Calculated results with some random noise added

| Compound | Symmetry | Case | Method | +4/+2 charge-state transition energy above the VBM [eV] |
|---|---|---|---|---|
| monoclinic HfO2 | P21/c | nearest-neighbor pair of zirconium in place of one hafnium atom and sulfur on the oxygen site | approximate HSE06 | 1.35 |